Properties predicted by machine learning for known or invented materials

the CoCa$_{2}$I$_{6}$ (0001) surface [P$\bar{3}$1m] (from the bulk band edges) was studied in ML-r2SCAN+U, where its E$_{vac}$ − E$_{VBM}$ equals 6.82 eV.
Within ML-r²SCAN, melt-quenched amorphous 65ZrO$_{2}$–22.7Al$_{2}$O$_{3}$–12.3HfO$_{2}$ (mol%) (remark: a learned potential made the glass) is found to have a DC dielectric constant of 18.0.
the Al$_{0.875}$Ga$_{0.125}$As/Si$_{0.78125}$Ge$_{0.21875}$ interface on a (001) Si$_{0.5}$Ge$_{0.5}$ substrate was studied in ML-HSE06 + spin-orbit coupling (remark: this method failed a lab check), where its valence band step from the second layer to the first layer equals -0.35 eV.
a-Nb$_{61}$W$_{33}$Mo$_{6}$ was studied in ML-r²SCAN (remark: a learned potential made the glass), where its gravimetric density equals 11.56 g cm⁻³.
The (110) surface of Sc2Co5AlB2 [P4/mbm] was studied in ML-r²SCAN, where its energy of fluorine adsorption with the regularized-restored SCAN (r²SCAN) functional equals -2.28 eV.
Within ML-r2SCAN+rVV10, TiO$_{2}$ (100) (P4$_{2}$/mnm) covered by MoSi$_{2}$ (001) (remark: this method failed a lab check) is found to have an ideal work of separation of 1.35 J/m2.
Bi2TiO5 [Cmc21] was studied in ML-r²SCAN, where its enthalpy of formation equals -2.08 eV per atom.
melt-quenched amorphous 41.3Y$_{2}$O$_{3}$–33.9La$_{2}$O$_{3}$–8.3Nb$_{2}$O$_{5}$–16.5MgO (mol%) was studied in ML-r2SCAN with HSE06's shift (remark: a learned potential made the glass; this method failed a lab check), where its predicted Tauc gap energy E$_{T}$ equals 4.66 eV.
Pd (111) deposited on Si$_{3}$N$_{4}$ (10$\bar{1}$0) (α-silicon nitride type) was studied in ML-r2SCAN+rVV10 with HSE06 band edges, where its n-type Schottky barrier equals 4.43 eV.
Nb$_{6}$C$_{5}$ deposited on SiGe (110) was studied in ML-r²SCAN, where its γ$_{int}$ equals 1.05 J/m2.
lithium metaborate [R$\bar{3}$c] was studied in ML-r2SCAN+U (remark: without LO-TO splitting), where its top zone-centre optical mode equals 1497 cm⁻¹.
magnesium silicon nitride [I$\bar{4}$2d] was studied in ML-r²SCAN, where its enthalpy of formation equals -1.34 eV per atom.